{"formula": "Fe2NiRh2V", "sg": "P2_1/m", "xc": "ML-r2SCAN", "estimated E_g [eV]": 0.00}
{"formula": "Cu35Mn4Ta", "sg": "I4/m", "xc": "ML-r2SCAN", "estimated E_g [eV]": 0.00}
{"formula": "Ga5In2", "sg": "C2/m", "xc": "ML-r2SCAN", "estimated E_g [eV]": 0.00}
{"formula": "NaGdW2O8", "sg": "C2/c", "xc": "ML-r2SCAN", "estimated E_g [eV]": 4.09}